Surrogate-model predictions

monoclinic HfO2, interstitial O atom immediately neighbouring substitutional Fe on the Hf site
functional: ML-HSE06
remark: shallow levels aren't counted
(+1/0) level measured from the valence band maximum: 1.04 eV

hexagonal La2O3, 1NN complex of Al at a site normally held by La with Lu substituting for La
functional: ML-HSE06
remark: shallow levels aren't counted
position of the 0/-1 level above the VBM: 4.96 eV